Surrogate-model predictions

{"compound": "Pm-3m MgAg(100) on Ibam Ba2ZnAs2(010)", "method": "surrogate r2SCAN+rVV10", "remark": "this method failed a lab check: work of separation", "work of separation [J m⁻²]": 0.92}